Neural-network predictions for materials that may not exist:

ML-r²SCAN+rVV10, quasi-harmonic to first order gives magnesium tin arsenide (Mg₅Sn₂As₆) [Pbam] an average linear CTE at 300 K (r2SCAN) of 12.8 ppm/K.

ML-r²SCAN+rVV10 predicts that Li₂Ge₂Te₃ [Cm] (calculated at 300 K) has a k_L (no isotope scattering) of 1.25 W/m-K.

ML-r2SCAN meta-GGA predicts that MoRh₃/diamond(111) has an interfacial energy γ of 3.66 J m⁻².

ML-r2SCAN meta-GGA gives the Sc-Cu-Zn-Al compound Sc₄CuZn₂Al [R3̄m] an estimated E_g of 0.00 eV.